Mg4TiN5 [I4/m], (001) surface by ML-DFT (PBEsol) => work function 4.54 eV
In0.5625Ga0.4375As0.125P0.875/In0.75Ga0.25P on GaAs(001) by ML-HSE06+SOC (remark: this method failed a lab check) => electron barrier from the first layer into the second -0.09 eV
tetragonal Cu2InAlTe4 [I-42m, No. 121], Ir dopant on a Cu site (Ir_{Cu}) by ML-DD-RSH-CAM (remark: further charges may be stable) => transition level above valence band (+1/0) 0.88 eV
cubic YP(100)/orthorhombic Sb2Se3(100) junction by ML-r2SCAN+rVV10 (remark: this method failed a lab check) => work of separation 0.45 J/m²